Machine-learning estimates for known or invented materials (not calculations)

ML-r2SCAN+rVV10 run on Ca₂AgSiTe₄ in I4̄2m finished: estimated E_g = 0.00 eV
ML-r2SCAN meta-GGA run on Co₂Y₂GeC in Immm finished: ħω_p = 2.36 eV
ML-r2SCAN+rVV10 run on Ta₈₆N₁₁O₃ glass (2.441 g/cm3) (remark: a learned potential made the glass) finished: E-modulus = 198 GPa
ML-HSE06 hybrid DFT run on RhCu₂O₂F in C2/m finished: estimated E_g = 1.93 eV
ML-r2SCAN meta-GGA run on GaLaCO in P6₃mc, temp. 300 K finished: k_L (no isotope scattering) = 9.8 W/mK
ML-HSE06 hybrid DFT run on TiCu₂SrSe₄ in P3₁21 finished: formation enthalpy = -1.16 eV per atom
ML-r2SCAN meta-GGA run on UAgTlSe₃ (011̄) in P1̄ finished: surface energy per unit area = 0.27 J m⁻²
ML-r2SCAN+rVV10 run on stack of two NaAl(OH)₄ monolayers (remark: this method failed a lab check) finished: separation energy per unit area = 0.504 J m⁻²
ML-r2SCAN with HSE06 band edges run on VGe2 on BeTe(001) (remark: this method failed a lab check) finished: n-type Schottky barrier height = 1.82 eV
an ML model of the study of adsorption in HSE06 (starting from r2SCAN's structures) run on Ni₁₅HfGe₄ (104) in P4/mmm finished: HSE06 ΔE_ads(H) = -1.13 eV
ML-r2SCAN+D4 run on Ir₃N₃Cl₃ (111̄) in C2/c finished: surface energy per unit area = 0.46 J m⁻²
ML-r2SCAN+rVV10 run on ordered ZnS₀.₈Se₀.₂ in P3m1 finished: conduction-band effective mass = 0.208 m_0